According to ML-r²SCAN, NbVAl2 (P4/mmm) has a net spin moment of 0.00 μB/atom.